Estimates for ideal, clean interfaces

- P6_3/mmc ZrNi3(10-10)/Pmmn Cu3Sn(001) junction: surrogate r2SCAN+rVV10 work of separation W_sep 3.52 J m-2
- Pm-3m YAg(100)/P6_3/mmc Na3As(0001) junction: surrogate r2SCAN+rVV10 (remark: this method failed a lab check: work of separation) work of separation W_sep 0.95 J m-2
- P2_1/c Pd7Se2(10-1)/R-3m KLaO2(10-14) junction: surrogate r2SCAN+rVV10 (remark: this method failed a lab check: work of separation) work of separation W_sep 1.04 J m-2
- Cmcm Nb2B3(010)/Pm-3m YPt3(100) junction: surrogate r2SCAN+rVV10 work of separation W_sep 4.96 J m-2
- I-4 Ni3P(100)/P-62m TaN(11-20) junction: surrogate r2SCAN+rVV10 work of separation W_sep 2.3 J m-2
- Fm-3m ScAs(100)/P6_3/mmc Co(10-10) junction: surrogate r2SCAN+rVV10 work of separation W_sep 2.56 J m-2
- Immm LiC(101)/Imm2 SrSi6N8(010) junction: surrogate r2SCAN+rVV10 work of separation W_sep 0.9 J m-2
- Fd-3m LiZn(111)/Fm-3m VH2(110) junction: surrogate r2SCAN+rVV10 work of separation W_sep 1.67 J m-2
- P6/mmm MgB2(10-10)/Pmmn Ag3Sn(001) junction: surrogate r2SCAN+rVV10 work of separation W_sep 1.71 J m-2
- Pm-3m TmAu(100)/Fd-3m ScNi2(100) junction: surrogate r2SCAN+rVV10 work of separation W_sep 3.66 J m-2
- Fm-3m GeTe(100)/F-43m GaSb(110) junction: surrogate r2SCAN+rVV10 work of separation W_sep 0.6 J m-2
- Fm-3m Al(110)/R-3c Zr3O(10-11) junction: surrogate r2SCAN+rVV10 work of separation W_sep 3.11 J m-2
- Pbcn V2C(010) on Pm-3m BaNbO3(111): surrogate r2SCAN+rVV10 work of separation W_sep 3.3 J m-2
- Fd-3m Pd13Te3(100)/Fm-3m ScSb(100) junction: surrogate r2SCAN+rVV10 work of separation W_sep 2.22 J m-2
- Cmcm BaPdS2(110) on C2/m Ga2O3(100): surrogate r2SCAN+rVV10 work of separation W_sep 0.59 J m-2
- Fd-3m YIr2(110)/P4_2/mnm IrO2(110) junction: surrogate r2SCAN+rVV10 work of separation W_sep 3.43 J m-2
- P2_13 PtAl(100)/F-43m BeS(100) junction: surrogate r2SCAN+rVV10 (remark: this method failed a lab check: work of separation) work of separation W_sep 1.75 J m-2
- I4/mcm Hf2Ge(112) on Pm-3m TiIr3(111): surrogate r2SCAN+rVV10 work of separation W_sep 4.69 J m-2
- P6_3/mmc Zr2InN(0001)/Fm-3m Co2MnAl(100) junction: surrogate r2SCAN+rVV10 work of separation W_sep 4.56 J m-2
- P-3m1 SrMg2Sb2(0001)/Pnma SnSe(100) junction: surrogate r2SCAN+rVV10 work of separation W_sep 0.59 J m-2
- R-3m Ti8C5(01-12)/I-42m Cu2HgSiTe4(001) junction: surrogate r2SCAN+rVV10 (remark: this method failed a lab check: work of separation) work of separation W_sep 2.01 J m-2
- Pnma Ir2Si(010)/Pnma LaGaO3(100) junction: surrogate r2SCAN+rVV10 (remark: this method failed a lab check: work of separation) work of separation W_sep 1.92 J m-2
- Pm-3m PrCd(111)/R-3m Y2C(0001) junction: surrogate r2SCAN+rVV10 work of separation W_sep 1.71 J m-2
- Pnna BiNbO4(010)/Fm-3m CaF2(111) junction: surrogate r2SCAN+rVV10 work of separation W_sep 0.2 J m-2
- Fm-3m NbN(100)/Ccce AuSn4(010) junction: surrogate r2SCAN+rVV10 work of separation W_sep 1.04 J m-2
- P6_422 TaSi2(0001)/P6_3/mmc LaSeF(0001) junction: surrogate r2SCAN+rVV10 (remark: this method failed a lab check: work of separation) work of separation W_sep 1.32 J m-2
- P-6m2 NbN(10-11)/Pmmn TaNi3(010) junction: surrogate r2SCAN+rVV10 work of separation W_sep 4.3 J m-2
- Cmcm Nb2B3(010)/F-43m CdSe(110) junction: surrogate r2SCAN+rVV10 (remark: this method failed a lab check: work of separation) work of separation W_sep 2.09 J m-2
- P4/mmm MnIr(101)/P4/mmm CoPt(001) junction: surrogate r2SCAN+rVV10 work of separation W_sep 4.67 J m-2
- C2/c Ta6S(001)/P4/mmm CuAu(001) junction: surrogate r2SCAN+rVV10 work of separation W_sep 4.5 J m-2
- Pm-3m RbAu(110)/Pnma MoO3(100) junction: surrogate r2SCAN+rVV10 work of separation W_sep 0.91 J m-2
- P6_3/mmc Cd(0001)/P6_3/mmc Pm(0001) junction: surrogate r2SCAN+rVV10 work of separation W_sep 1.82 J m-2